Estimates for ideal, clean interfaces

ML-predicted r²SCAN+rVV10 run on Mg (0001)/V₂MoO₈ (010) interface (remark: this method failed a lab check: work of separation) finished: separation work = 3 J/m^2
ML-predicted r²SCAN+rVV10 run on Cd (0001)/SrMoO₃ (110) interface (remark: this method has passed no lab check, and failed one on pairs that react) finished: ideal work of separation (W_sep) = 0.8 J/m^2
ML-predicted r²SCAN+rVV10 run on Pd₂Si (0001)/Bi₂GeTe₄ (0001) interface (remark: this method failed a lab check: work of separation) finished: separation work = 1 J/m^2
ML-predicted r²SCAN+rVV10 run on Co (0001)/Ni₂Si (101) interface (remark: this method has passed no lab check, and failed one on pairs that react) finished: ideal work of separation (W_sep) = 4.2 J/m^2
ML-predicted r²SCAN+rVV10 run on Tb₂O₂Te (103)/TiNiSn (110) interface finished: separation work = 1.6 J/m^2
ML-predicted r²SCAN+rVV10 run on Pm-3m TiRu(100) on R-3m Bi(0001) finished: separation work = 2.4 J/m^2
ML-predicted r²SCAN+rVV10 run on Fm-3m SrO(100) on Fm-3m NaI(100) finished: separation work = 0.3 J/m^2
ML-predicted r²SCAN+rVV10 run on Fm-3m LiBr(100) on Pnma GeSe(100) finished: separation work = 0.3 J/m^2